Rough figures, taken from calculations and perturbed at random

crystal & case & functional & binding energy (positive if they attract) (Lu_Hf(-1) + Mg_Hf(-2) → Lu_Hf–Mg_Hf(-3)) [eV] \\
\hline
monoclinic HfO$_{2}$ & pair made of a substitutional lutetium impurity at the hafnium site and a substitutional magnesium impurity at the hafnium site (LuHf–MgHf) & approximate hybrid DFT (HSE06) & -0.49 \\